Hf₅TiV₂Fe₇ (101̄6) surface (P6₃/mmc, hexagonal) by ML-DFT-r2SCAN -> surface energy 2.59 J/m²
Ca₁₂Mn₃GeN₁₆ (110) surface (P2, monoclinic) by ML-DFT-r2SCAN -> surface energy 0.96 J/m²